These calculated values have been blurred a little, so none is exact.

We report the approximate r2SCAN energy change on moving the impurity from the main interface site to the Ga site in the bulk of GaAs for Fe substituting for Ga or In at the In0.25Ga0.75As/GaAs(001) interface (1.56·10¹⁴ at./cm²) as about 0.10 eV.
For the N–vacancy complex (N(O)–Vac(O)) in hexagonal GeO2 (remark: N_O–v_O(-1) has rearranged away from the named sites), the association energy ((N(O)–Vac(O))′ formed from N(O)′ + Vac(O)^×, energy released on pairing) expected from approximate HSE06 is about 1.1 eV.
As for 1L-CH/1L-In2Se3-tet, the electron barrier from In2Se3-tet into CH with approximate r²SCAN+rVV10 with HSE06 band edges comes out at about 2.9 eV.
Entry for the Sb-doped a-Pt0.50Si0.50/Si contact (sample 1, dopant on Si site 2 in plane 4, with 4 Si neighbors): approximate r²SCAN (VASP, relaxed) change in electron Schottky barrier height = about -1.31 eV.
